Estimated by a model fitted to DFT

tetragonal MoSi₂(001)/tetragonal PdS(001) was studied in estimated r²SCAN+rVV10 (remark: this method failed a lab check: work of separation), where its work per unit area to separate the interface into two free surfaces equals 2.2 J/m2.
I4/mmm Na4OI2(001) on Fm-3m MgS(100) was studied in estimated r²SCAN+rVV10, where its work per unit area to separate the interface into two free surfaces equals 0.2 J/m2.
hexagonal VP(101̄0)/half-Heusler TaRuSb(100) was studied in estimated r²SCAN+rVV10 (remark: this method failed a lab check: work of separation), where its work per unit area to separate the interface into two free surfaces equals 2.8 J/m2.
tetragonal Ti₅Si₄(101)/tetragonal Y₂Ge₂O₇(001) was studied in estimated r²SCAN+rVV10 (remark: this method failed a lab check: work of separation), where its work per unit area to separate the interface into two free surfaces equals 1.5 J/m2.
Within estimated r²SCAN+rVV10, Pbcn FeAl3Si2(001) on Fm-3m LuS(100) is found to have a work per unit area to separate the interface into two free surfaces of 1.8 J/m2.
P21/c NdSe2(100) on F-43m GaSb(100) was studied in estimated r²SCAN+rVV10, where its work per unit area to separate the interface into two free surfaces equals 0.9 J/m2.
Within estimated r²SCAN+rVV10, orthorhombic YSi(111)/hexagonal VB₂(101̄2) is found to have a work per unit area to separate the interface into two free surfaces of 2.9 J/m2.
cubic BaNbO₃(100)/tetragonal InGaAs₂(001) [zincblende (100)] was studied in estimated r²SCAN+rVV10 (remark: this method failed a lab check: work of separation), where its work per unit area to separate the interface into two free surfaces equals 1.4 J/m2.